Machine-learning estimates for known or invented materials (not simulated directly)

ML-r²SCAN+rVV10 with HSE06 band edges run on cubic LaH₂(111)/Rb₃Sb(0001) [P6₃/mmc] stack, coincidence cell 2 (remark: this method failed a lab check) finished: barrier height Φ_Bn = -0.29 eV
ML-r²SCAN+rVV10 run on ordered Ba₀.₇₅Sr₀.₂₅S (space group Cmmm) finished: average electron effective mass = 0.45 m₀
ML-r²SCAN+rVV10 run on (10-1) SrSb₂ surface (space group P2₁/c), from the bulk band edges finished: ionisation energy = 3.67 eV
ML-r²SCAN+rVV10 run on Rb2AgNbSe4 (space group Fddd), (001) surface finished: ionisation energy = 4.75 eV